P42/mnm MoO2(101) on P42/nmc ZrO2(001) by ML-r²SCAN+rVV10 (remark: this method failed a lab check) => W_sep 2.92 J m-2
tetragonal Ba₄Sb₂O (101) deposited on trigonal Ac₂O₃ (0001) by ML-r²SCAN+rVV10 (remark: this method failed a lab check) => W_sep 0.69 J m-2
tetragonal HfH₂ (101) deposited on cubic NbC (100) by ML-r²SCAN+rVV10 (remark: this method failed a lab check) => W_sep 2.58 J m-2
tetragonal Cs₂HgO₂ (110) deposited on α-Bi₂Ti₄O₁₁ (100) by ML-r²SCAN+rVV10 (remark: this method failed a lab check) => W_sep 0.64 J m-2
P63mc CdSe(10-10) on Fm-3m CaS(100) by ML-r²SCAN+rVV10 (remark: this method failed a lab check) => W_sep 0.47 J m-2
Fm-3m Rb2SnCl6(110) on Pnma GeSe(001) by ML-r²SCAN+rVV10 (remark: this method failed a lab check) => W_sep 0.20 J m-2
tetragonal Sr₂TiO₄ (001) deposited on orthorhombic Cu₂CdGeS₄ (010) by ML-r²SCAN+rVV10 (remark: this method failed a lab check) => W_sep 0.62 J m-2
chalcopyrite CuBS₂ (110) deposited on cubic LiCl (100), lattice match 2 by ML-r²SCAN+rVV10 (remark: this method failed a lab check) => W_sep 0.19 J m-2
Cmc21 Zn2PN3(100) on I-42d MgGeP2(110) by ML-r²SCAN+rVV10 (remark: this method failed a lab check) => W_sep 1.14 J m-2
Pm-3m TmTl(100) on Pmc21 AlInN2(010) [wurtzite (10-10)] by ML-r²SCAN+rVV10 (remark: this method failed a lab check) => W_sep 3.45 J m-2
I41/amd YSi2(001) on Pnma Ca3SiO(100) by ML-r²SCAN+rVV10 (remark: this method failed a lab check) => W_sep 1.24 J m-2
zinc-blende ZnTe (110) deposited on B2 YAg (100), lattice match 4 by ML-r²SCAN+rVV10 (remark: this method failed a lab check) => W_sep 1.95 J m-2
cubic BaO (100) deposited on rhombohedral GeSb₂Te₄ (0001) by ML-r²SCAN+rVV10 (remark: this method failed a lab check) => W_sep 0.34 J m-2
hexagonal LiO (101̄0) deposited on hexagonal Ru (101̄0) by ML-r²SCAN+rVV10 (remark: this method failed a lab check) => W_sep 2.91 J m-2
orthorhombic Sr₂Ge (001) deposited on cubic MgS (100) by ML-r²SCAN+rVV10 (remark: this method failed a lab check) => W_sep 0.55 J m-2
TiSi₂ (001) [Fddd] deposited on cubic BaSnO₃ (100), lattice match 2 by ML-r²SCAN+rVV10 (remark: this method failed a lab check) => W_sep 2.29 J m-2